{"compound": "beta-ZrNCl", "system": "Va_Cl center, defect formation energy minimized over growth conditions", "method": "ML-r²SCAN+rVV10 with HSE06 band edges", "remark": "further charges may be stable", "ΔH_f (E_F = E_VBM + E_g/2) [eV]": 0.09}